Surrogate-model predictions

Formula, Functional, Remark, Separation work [J/m2]
YPt2(100) with a TiIr3(100) overlayer, estimated r2SCAN+rVV10, -, 4.45
tetragonal GeO2(100) with a Ta2N(11-2-1) overlayer, estimated r2SCAN+rVV10, this method failed a lab check: work of separation, 3.33
Pnma Cr3C(001) on P6/mmm SrPd5(10-10), estimated r2SCAN+rVV10, -, 4.98
TiGe2(111) with a CoSn2(100) overlayer, estimated r2SCAN+rVV10, -, 1.6
ZnSe(110) with an OsAs2(010) overlayer, estimated r2SCAN+rVV10, -, 1.22
CuInSe2(110) with a CuAu(110) overlayer, estimated r2SCAN+rVV10, this method failed a lab check: work of separation, 1.23
InGaSb2(112) [zincblende (110)] with a MgF2(110) overlayer, estimated r2SCAN+rVV10, -, 0.51
SrGa4(112) with a hexagonal NbN(10-10) overlayer, estimated r2SCAN+rVV10, -, 1.45